{"formula": "orthorhombic CuSiO₃", "sg": "Pmma", "xc": "ML-PBEsol+U", "highest polar longitudinal optical phonon frequency [cm^-1]": 1128}
{"formula": "La4SrCa3", "sg": "Pmn21", "xc": "ML-r2SCAN", "elastic constant C13 [GPa]": 9}